Machine-learning estimates

We ran ML-r²SCAN on GeO5PtSr (C2/c) (at a temperature of 300 K) and found that its isotopically pure lattice thermal conductivity is 6.3 W m-1 K-1.